Estimated by a model fitted to DFT

Fm-3m TiC(100) on P4/nmm BaHfN2(001) / estimated r2SCAN+rVV10 (remark: this method failed a lab check: work of separation) / ideal work of separation (W_sep): 1.2 J m⁻²
monoclinic InTaO₄(110) with a cubic LiZn(110) overlayer / estimated r2SCAN+rVV10 (remark: this method failed a lab check: work of separation) / ideal work of separation (W_sep): 2.1 J m⁻²